Crystal	Functional	Remark	Formation energy [eV/atom]
glassy 50.4P2O5–42.5HfO2–7.1Y2O3 (mol%)	ML-r2SCAN+rVV10	a learned potential made the glass	-2.89
amorphous C33H46B21 at 2.814 g/cm³	ML-r2SCAN+rVV10	a learned potential made the glass	0.28
glassy TiO0.528N0.981	ML-r2SCAN+rVV10	a learned potential made the glass	-2.10
glassy 71TeO2–23BaO–6GeO2 (mol%)	ML-r2SCAN+rVV10	a learned potential made the glass	-1.58
glassy 22.7Nb2O5–36.8BaO–27TiO2–13.5ZrO2 (mol%)	ML-r2SCAN+rVV10	a learned potential made the glass	-3.23
amorphous As35Sb9Se56	ML-r2SCAN+rVV10	a learned potential made the glass	-0.06
glassy 80MgO-20SrO (mol%)	ML-r2SCAN+rVV10	a learned potential made the glass	-2.86
amorphous Si81Zn19 oxynitride with 50% N	ML-r2SCAN+rVV10	a learned potential made the glass	-1.79